# Machine-learning estimates for materials that may not exist (not simulated directly)

With ML-DFT-HSE06, we obtain for C12H12Br2N8 (C2/c) a predicted band gap of 4.2 eV.
With ML-GW (G₀W₀@r²SCAN), we obtain for ScGa3P4 (Cm) a predicted band gap of 2.3 eV.
With ML-DFT-HSE06, we obtain for V2AgSbTe5S (P4/mmm) a predicted band gap of 0.0 eV.
With ML-DD-r²SCANH with spin-orbit coupling, we obtain for SrLiO2 (Pnma) a predicted band gap of 6.3 eV.
With ML-DFT-HSE06, we obtain for Ta₂Zr₃Hf₂HgO₁₆ (P1, no. 1) a predicted band gap of 4.1 eV.
With ML-DFT-HSE06, we obtain for CaNi2O4 (Cmcm) a predicted band gap of 0.0 eV.
Calculations on Ga₅In₃Ca₃O₁₄ (P1̄, no. 2) with ML-DFT-HSE06 yield a predicted band gap of 2.9 eV.
With ML-DFT-HSE06, we obtain for AgSTiN (R3m, no. 160) a predicted band gap of 1.1 eV.
Calculations on lead orthoarsenate (P2₁/c, no. 14) with ML-DFT-HSE06 yield a predicted band gap of 4.6 eV.
Calculations on PaHoO₄ (I4₁/amd, no. 141) with ML-DFT-HSE06 (remark: 4f levels left out) yield a predicted band gap of 4.5 eV.
Calculations on Cs6CdAu8 (Fmm2) with ML-DFT-HSE06 yield a predicted band gap of 0.7 eV.
With ML-DFT-HSE06, we obtain for Bi2Ge3S6 (R3m) a predicted band gap of 0.0 eV.